Machine-learning estimates, not calculations

Formula & Symmetry & Case & Functional & Remark & Result \\
\hline
α-Al2O3 & R-3c & Fe on Al's site next to Re on Al's site & estimated hybrid DFT (HSE06) & - & binding energy (positive if they attract) (between neutral defects) 1.42 eV \\
monoclinic ZrO2 & P21/c & Sb on Zr's site next to interstitial Li & estimated hybrid DFT (HSE06) & - & binding energy (positive if they attract) (Sb_Zr(-1) + Li_i(+1) → Sb_Zr–Li_i(0)) 0.41 eV \\
wurtzite aluminium nitride & - & Hf_Al–Mo_Al pair & ML-predicted hybrid DFT (HSE06) & shallow levels aren't counted & transition level above valence band (+3/+2) 1.32 eV \\
monoclinic gallia & - & La_Ga–V_Ga pair & ML-predicted hybrid DFT (HSE06) & - & binding energy (positive if they attract) (La_Ga(0) + v_Ga(-1) → La_Ga–v_Ga(-1)) 1 eV \\
polar orthorhombic hafnium dioxide & Pca21 & interstitial Al (Al_i) diffusion, q = -1 & ML-predicted DFT (r2SCAN) & - & migration barrier 1.54 eV \\
diamond cubic elemental silicon & - & Be_Si–O_i pair & ML-hybrid DFT (HSE06) & shallow levels aren't counted & transition level above valence band (0/-1) 0.19 eV \\
3C-carborundum & F-43m & Be_Si–Ge_C pair & estimated hybrid DFT (HSE06) & - & binding energy (positive if they attract) (Be_Si(0) + Ge_C(+1) + h⁺ → Be_Si–Ge_C(+2)) 2.35 eV \\
zinc-blende gallium(III) arsenide & F-43m & C_i–Co_i pair & estimated hybrid DFT (HSE06) & - & binding energy (positive if they attract) (C_i(0) + Co_i(+1) → C_i–Co_i(+1)) 0.57 eV \\
α-quartz germanium oxide & P3121 & interstitial W (W_i) diffusion, q = +3 & ML-estimated hybrid DFT (HSE06) & - & migration barrier 1.17 eV \\